Machine-learning estimates, not calculations

At the ML-estimated r²SCAN+rVV10 level, Cmcm BaPd(010) on Fm-3m PtIn2(110) shows a work of interfacial separation of 1.4 J/m^2. At the ML-estimated r²SCAN+rVV10 level, post-perovskite CaPtO3(010) with a hexagonal Sr(0001) overlayer (remark: this method failed a lab check: work of separation) shows a work of interfacial separation of 4.8 J/m^2. At the ML-estimated r²SCAN+rVV10 level, cubic MgAu(100) with a D8m V5Si3(110) overlayer shows a work of interfacial separation of 3.1 J/m^2. At the ML-estimated r²SCAN+rVV10 level, tetragonal Sn(101) with a CsCl-type TiTc(110) overlayer shows a work of interfacial separation of 3 J/m^2.